These calculated values have been blurred a little, so none is exact.

For a vacancy of Si next to interstitial H in zinc-blende SiGe (F-43m, an ordered alloy), we find the approximate HSE transition level above valence band (+1/0) to be about -0.26 eV.
The approximate HSE functional places the transition level above valence band (-1/-3) for a C-for-O substitution neighboring a H interstitial defect in low quartz (SiO2) (remark: the host may rearrange around C_O–H_i(-3); C_O–H_i(-3) may not be converged; at or just beyond a band edge in HSE06) at about 8.14 eV.
Approximate r²SCAN puts the transition level above valence band (+3/+2) for C on Al's site next to Cl on O's site in α-Al2O3 (R-3c) (remark: a lower state of C_Al–Cl_O(+3) may be missing; C_Al–Cl_O can rearrange into a lower defect) at about -0.28 eV.
In the approximate PBE0 description of a Si vacancy in sinoite (Si2N2O) (remark: the host may rearrange around v_Si(-2); v_Si can rearrange into a lower defect), the transition level above valence band (0/-2) is about 3.16 eV.
In approximate PBE0, the transition level above valence band (+1/-1) associated with Ge on Zr's site next to Ta on Zr's site in monoclinic ZrO2 (P21/c) is about 4.75 eV.
In this work, the transition level above valence band (+1/0) for a W-for-Hf substitution neighboring an O vacancy in HfZrO4 (Pc, no. 7, an ordered alloy) at the approximate r²SCAN level is 2.75 eV.
Density functional theory with approximate HSE puts the transition level above valence band (0/-1) for a substitutional Pt dopant neighboring a Li interstitial defect in diamond cubic Si at about 0.88 eV.
Approximate r²SCAN predicts the transition level above valence band (+5/+3) for a C-for-O substitution neighboring an Y-for-Hf substitution in HfO2 (Pca21, no. 29) (remark: the host may rearrange around C_O–Y_Hf(+5); C_O–Y_Hf(+5) may not be converged; the host may rearrange around C_O–Y_Hf(+3)) to be 1.23 eV.
For a La-for-Hf substitution neighboring a Si-for-Hf substitution in HfZrO4 (Pc, no. 7, an ordered alloy) (remark: the host may rearrange around La_Hf–Si_Hf(+1)), the transition level above valence band (+1/0) at the approximate PBE0 level of theory is about 0.9 eV.
According to approximate PBE0, the transition level above valence band (-1/-2) for a Ga-for-Al substitution neighboring a Zr-for-Al substitution in sapphire (Al2O3) (remark: some electrons of Ga_Al–Zr_Al(-2) may be the host's own) equals 8.35 eV.
Here the transition level above valence band (+3/+2) for F on O's site next to La on Al's site in alpha-Al2O3 (R-3c) (remark: the host may rearrange around F_O–La_Al(+3)) is given by approximate PBE0 as 0.53 eV.
For a Ti-for-Hf substitution neighboring a H interstitial defect in ferroelectric orthorhombic HfO2 (remark: some electrons of Ti_Hf–H_i(-6) may be the host's own; Ti_Hf–H_i(-6) may not be converged), the transition level above valence band (-3/-6) expected from approximate PBE0 is 6.1 eV.
